YW<sub>2</sub>Ga<sub>4</sub> (I4/mmm) was studied in ML-r2SCAN, where its 11 component of the elastic stiffness tensor in Voigt notation equals 261 GPa. Zr<sub>7</sub>TiAs<sub>8</sub>O<sub>32</sub> (P2<sub>1</sub>/c) was studied in ML-r2SCAN+U, where its 11 component of the elastic stiffness tensor in Voigt notation equals 157 GPa. Within ML-r2SCAN, Sr<sub>8</sub>Ca<sub>4</sub>MgAlSi<sub>2</sub> (P312) is found to have a 11 component of the elastic stiffness tensor in Voigt notation of 37 GPa. Ba<sub>2</sub>LaAgSe<sub>4</sub> (P2/m) was studied in ML-r2SCAN+rVV10, where its 11 component of the elastic stiffness tensor in Voigt notation equals 75 GPa. BaRhCd<sub>2</sub> (Cmcm) was studied in ML-r2SCAN, where its 11 component of the elastic stiffness tensor in Voigt notation equals 75 GPa. Ba<sub>2</sub>Ni<sub>9</sub>B<sub>6</sub> (R-3c) was studied in ML-r2SCAN, where its 11 component of the elastic stiffness tensor in Voigt notation equals 229 GPa. Within ML-r2SCAN, Ba2AlGa3Ge4 (Cmm2) is found to have a 11 component of the elastic stiffness tensor in Voigt notation of 87 GPa. BaCo<sub>2</sub>Sb<sub>2</sub> (I4/mmm) was studied in ML-r2SCAN, where its 11 component of the elastic stiffness tensor in Voigt notation equals 115 GPa. Within ML-r2SCAN, YSbNi2C (P4/mmm) is found to have a 11 component of the elastic stiffness tensor in Voigt notation of 218 GPa. Within ML-r2SCAN, ScCrPdS<sub>4</sub> (P2/m) is found to have a 11 component of the elastic stiffness tensor in Voigt notation of 117 GPa. Within ML-r2SCAN+U, Mg3Cr3O8 (R-3m) is found to have a 11 component of the elastic stiffness tensor in Voigt notation of 312 GPa. Pd<sub>8</sub>Ge<sub>2</sub>Sb (C2/m) was studied in ML-r2SCAN, where its 11 component of the elastic stiffness tensor in Voigt notation equals 200 GPa.